crystal, functional, remark, predicted optical band gap (Tauc) [eV]
"non-crystalline Si–B–Sr–O (29.3 at.% Si, 3.8 at.% B, 1.4 at.% Sr and 65.6 at.% O)", ML-r2SCAN with HSE06's shift, a learned potential made the glass; this method failed a lab check, 7.57
"non-crystalline Hf–Sr–La–O (30.1 at.% Hf, 3.1 at.% Sr, 1.4 at.% La and 65.4 at.% O)", ML-r2SCAN with HSE06's shift, a learned potential made the glass; this method failed a lab check, 5.52
non-crystalline GeSbSe (atomic ratio Ge:Sb:Se = 26:23:51), ML-r2SCAN with HSE06's shift, a learned potential made the glass; this method failed a lab check, 0.92
"non-crystalline La–Zr–Hf–O (13.1 at.% La, 12.4 at.% Zr, 9.9 at.% Hf and 64.5 at.% O)", ML-r2SCAN with HSE06's shift, a learned potential made the glass; this method failed a lab check, 5.28
non-crystalline GeSbTe (atomic ratio Ge:Sb:Te = 24:21:55), ML-r2SCAN with HSE06's shift, a learned potential made the glass; this method failed a lab check, 0.53
amorphous Si67Al18Mg8Ta7 oxynitride with 25% N, ML-r2SCAN with HSE06's shift, a learned potential made the glass; this method failed a lab check, 4.76
amorphous Ga39In27Zn23W11 oxide, ML-r2SCAN with HSE06's shift, a learned potential made the glass; this method failed a lab check, 3.30
"non-crystalline Si–Al–O–N (24.7 at.% Si, 20.2 at.% Al, 5.5 at.% O and 49.5 at.% N)", ML-r2SCAN with HSE06's shift, a learned potential made the glass; this method failed a lab check, 4.49